Within ML-RPBE, a (101)-oriented surface of orthorhombic Pt3Ru3Al2 (Pmmm) is found to have an E_ads(S) from RPBE of -1.82 eV. A (110)-oriented surface of orthorhombic CsRbZnSn (Ama2) was studied in ML-r²SCAN, where its surface energy equals 0.21 J m⁻². Within ML-r²SCAN, a neutral oxygen monovacancy (VO) in tetragonal Ba2PtGaO2 (P4/nmm) (at the O-rich extreme) is found to have a ΔEf of 4.95 eV. β-Al0.75Ga1.25O3/β-AlGaO3 on β-Ga2O3(010) was studied in an ML model of a dielectric-dependent hybrid+SOC (remark: this method failed a lab check), where its conduction band step from β-Al0.75Ga1.25O3 to β-AlGaO3 equals 0.31 eV. Within ML-r²SCAN, La on SiO2 (remark: a learned potential made the glass) is found to have a work of separation W_sep without relaxation of 3.04 J m⁻². Na(110)/α-MoB-type WB(112) was studied in ML-r2SCAN+rVV10 (remark: this method failed a lab check), where its interfacial work of separation equals 1.43 J m⁻². Within an ML model of the study of adsorption in HSE06+D4 (starting from r2SCAN's structures), the (001) surface of CaTi8NbGa26SbO5 (I4mm) is found to have an E_ads of CO (HSE06+D4) of -0.71 eV. orthorhombic YAuSnTe3 (Pnma) was studied in ML-r²SCAN (remark: without LO-TO splitting), where its highest optical phonon frequency at Γ equals 167 cm⁻¹. Within ML-r²SCAN, tetragonal Zn2H16C11 (I4/mcm) (at T = 300 K) is found to have a monoisotopic lattice thermal conductivity of 1.73 W m-1 K-1. Within ML-HSE06+D3, hexagonal Tl2In2S3 (P-62m) is found to have a predicted energy band gap of 0.50 eV. the Td-MoTe2–1L-Bi2Te3 interface was studied in ML-r2SCAN+rVV10 with HSE06 band edges (remark: this method failed a lab check), where its barrier height ΦBn equals -0.20 eV. an Al0.9375In0.0625P/Ga0.6875Al0.3125P heterostructure on GaAs0.75P0.25(001) was studied in ML-HSE06+SOC (remark: this method failed a lab check), where its valence band step from Al0.3125Ga0.6875P to In0.0625Al0.9375P equals -0.40 eV. trigonal FrRbNbVO4F4 (P3) was studied in ML-HSE, where its predicted energy band gap equals 4.50 eV. A (100)-oriented surface of orthorhombic Ge3O4 (P212121) was studied in ML-r2SCAN+rVV10, where its surface energy equals 0.34 J m⁻². non-crystalline In2O3-GeO2-ZnO-ZrO2 (molar ratio 40.8:36.6:14.1:8.5) was studied in ML-r2SCAN+rVV10 (remark: a learned potential made the glass), where its E_form equals -1.89 eV atom⁻¹. rhombohedral Li2LuCN3 (R3m) was studied in ML-r²SCAN, where its predicted energy band gap equals 2.89 eV. The (100) surface of La3Ag3Sb4 (I-43d) was studied in ML-r²SCAN, where its ionisation energy equals 3.89 eV. Within ML-HSE, hexagonal CoAlSb6 (P-6m2) is found to have a predicted energy band gap of 0.00 eV. the PdCu3/Ge(110) contact was studied in ML-r2SCAN with HSE06 band edges (remark: this method failed a lab check), where its barrier height ΦBn equals 0.56 eV. Within ML-r²SCAN, a (111)-oriented surface of orthorhombic K4O(NO2)2 (Ccce) is found to have an ionisation energy of 2.54 eV. the Cr3Si/Ga2AsP(110) contact was studied in ML-r²SCAN, where its specific interfacial energy equals 2.00 J m⁻². an Ag0.5Na0.5NbO3/BaTiO3 heterostructure on BaTiO3(001) was studied in an ML model of a dielectric-dependent hybrid+SOC (remark: this method failed a lab check), where its valence band step from BaTiO3 to Na0.5Ag0.5NbO3 equals 0.31 eV. Sr2RhCuZn6 (Fm-3m) was studied in ML-r²SCAN, where its predicted energy band gap equals 0.00 eV. Within ML-r2SCAN with HSE06 band edges, the ZrNi2Ga/ZnO(10-10) contact (remark: this method failed a lab check) is found to have a barrier height ΦBn of -0.29 eV.